Estimates from a network trained on simulations for materials that may not exist

[ML-r²SCAN with HSE06 band edges] Yb3Si5/ZnO (0001) contact (remark: this method failed a lab check): electron barrier = -0.58 eV